Machine-learning estimates, not calculations

ML-estimated r2SCAN+rVV10 run on Fm-3m Ca(111) on Cmcm YGe(010) finished: work of separation = 1.6 J/m²
ML-estimated r2SCAN+rVV10 run on SrUO4(01-12) [R-3m]/SmSF(001) [P4/nmm] stack finished: work of separation = 0.6 J/m²